Machine-learning estimates for real and hypothetical materials

formula  space group  functional  density of electronic states at εF [per eV per atom]
LuZr2Nb2Ga2Ni  C2/m  ML-DFT-r2SCAN  0.72
Si5AsTe4  I4/mmm  ML-r2SCAN+rVV10  0.300
Mg2Rh2Ge  C2/c  ML-DFT-r2SCAN  0.310
Sc5Bi3S  P63/mcm  ML-r2SCAN+rVV10  0.632
MgPt2Ga2  P-4m2  ML-DFT-r2SCAN  0.269
TmTi2Al5  I4/mmm  ML-DFT-r2SCAN  0.499
Mn3RuS6  R-3  ML-DFT-r2SCAN  0.351
MgCu13Ni6Se18  P21/m  ML-DFT-r2SCAN  0.529
Cu15AlSb4  P4/mmm  ML-DFT-r2SCAN  0.274
La2Sc3Ga20Cu2  Fd-3m  ML-DFT-r2SCAN  0.299
La2Ru2Au  Immm  ML-DFT-r2SCAN  0.632
Ba4PdP  P2/m  ML-r2SCAN+rVV10  0.586
Ti6Ni29Sb5Pd11  R-3m  ML-DFT-r2SCAN  0.576
Mn2Au4Cu3  C2/m  ML-DFT-r2SCAN  0.302
DySiRuPtN  R-3  ML-DFT-r2SCAN  0.240
Ho6Mg2Re3AgPt8  P4/mmm  ML-DFT-r2SCAN  0.404
Ca5Zr5Si4Bi4  P2/c  ML-DFT-r2SCAN  0.401
CrIn2Ag3Mo2  P-43m  ML-DFT-r2SCAN  0.383
Ca2Ti  Fd-3m  ML-DFT-r2SCAN  0.77
YZr3Sc4Fe16  P-1  ML-DFT-r2SCAN  0.552
Y3Au2Zn9  Immm  ML-DFT-r2SCAN  0.428
Ba5In2Bi  I4/mcm  ML-DFT-r2SCAN  0.528
La3Nb3PtIn2  P-62m  ML-DFT-r2SCAN  0.89
Ag2AuZn5  I4/mmm  ML-DFT-r2SCAN  0.232